Rough figures, taken from calculations and perturbed at random

{"compound": "monoclinic HfO2", "space_group": "P21/c", "system": "Y on Hf's site next to interstitial F", "method": "approximate HSE06", "remark": "Y_Hf–F_i(0) can rearrange into a lower defect; the host may rearrange around Y_Hf–F_i(0); Y_Hf–F_i can rearrange into a lower defect; F_i(+1) can rearrange into a lower defect; F_i can rearrange into a lower defect", "complex binding energy (Y(Hf)^- + F(i)^+ → (Y(Hf)-F(i))^0, > 0 is attractive) [eV]": 0.87}
{"compound": "α-GaN", "system": "Be–vacancy complex (BeGa–VN)", "method": "approximate HSE06", "complex binding energy (Be(Ga)^- + V(N)^3+ → (Be(Ga)-V(N))^2+, > 0 is attractive) [eV]": 2.43}
{"compound": "α-quartz SiO2", "space_group": "P3221", "system": "C on O's site next to C on Si's site", "method": "approximate HSE06", "complex binding energy (neutral pair from neutral constituents, > 0 is attractive) [eV]": 2.68}
{"compound": "alpha-Al2O3", "space_group": "R-3c, no. 167", "system": "C–Cl complex (CO–ClO)", "method": "approximate HSE06", "remark": "C_O–Cl_O(+7) has rearranged away from the named sites; C_O–Cl_O(+7) may not be converged; the host may rearrange around C_O–Cl_O(+7); C_O(+6) may not be converged", "complex binding energy (Fermi level at the valence band maximum, > 0 is attractive) [eV]": -2.41}
{"compound": "tetragonal SnO", "space_group": "P4/nmm, no. 129", "system": "Hf(i) migration, charge state +2", "method": "approximate r2SCAN", "remark": "r2SCAN's barrier changed by +0.37 eV from the smaller supercell to the larger, so it may not be converged in the cell's size; In r2SCAN a form with the displaced host atom further from the guest, or the host further rearranged, lies up to 0.5 eV below the lowest compact form", "2D migration barrier in the (0 0 1) plane [eV]": 2.5}
{"compound": "2H-AlN", "system": "Ti–Zn complex (TiAl–ZnAl)", "method": "approximate HSE06", "complex binding energy (Ti(Al)^0 + Zn(Al)^- → (Ti(Al)-Zn(Al))^-, > 0 is attractive) [eV]": -0.17}
{"compound": "α-quartz GeO2", "space_group": "P3121, no. 152", "system": "N(i) migration, charge state -1", "method": "approximate HSE06", "Em (3D) [eV]": 1.92}
{"compound": "diamond-cubic Ge", "space_group": "Fd-3m, no. 227", "system": "He(i) migration, charge state 0", "method": "approximate HSE06", "Em (3D) [eV]": 0.01}